Estimates from a network trained on simulations for possibly hypothetical materials (not first-principles results).

* DyMoO4Br (C2/m), (001) surface, from the bulk band edges: ML-HSE06 (remark: 4f levels left out) ionization energy 8.17 eV
* Y2PdSi2 (P4/mbm), neutral Pd vacancy, Pd-rich: ML-r2SCAN defect formation energy 2.54 eV
* Cu2ZrCrO4 (P-3m1): ML-r2SCAN+U (remark: without LO-TO splitting) top optical phonon 745 cm-1
* PbAlF7 (Cmmm): ML-r2SCAN+rVV10, averaged at 300 K mean hole mass 5.5 mₑ
* Sc2NiBiN2 (No. 65): ML-PBEsol energy of formation -1.17 eV/atom
* Fe6Al (No. 166): ML-r2SCAN, quasi-harmonic to first order mean linear thermal expansion at 300 K by r2SCAN 11.5 10⁻⁶/K
* ScCu on CdZnTe2(001): ML-r2SCAN with HSE06 band edges (remark: this method failed a lab check) electron barrier 0.42 eV
* ZrSiS contact to single-layer SnS: ML-r2SCAN+rVV10 with HSE06 band edges (remark: this method failed a lab check) electron barrier 1.63 eV